Machine-learning estimates for possibly hypothetical materials (not calculations):

Calculations on BaSb4Pd2 (P42/mnm) with ML-r2SCAN yield a plasma energy of 3.55 eV. With an ML model of a learned potential, we obtain for a-As0.3Sb0.22Te0.26S0.22 a ρ_mass of 4.90 g/cm3. With ML-r2SCAN, we obtain for a-HfO2 with a crystalline Mo3WC4 metal gate, interfacial oxygen 4.5 nm⁻² (remark: a learned potential made the glass; this method failed a lab check) a WF_eff of 4.43 eV. Calculations on RaLa2Si2SnO9 (Fd-3m) with ML-r²SCAN+rVV10, quasi-harmonic to first order yield an average linear CTE at 300 K (r2SCAN) of 11.6 ×10⁻⁶ K⁻¹.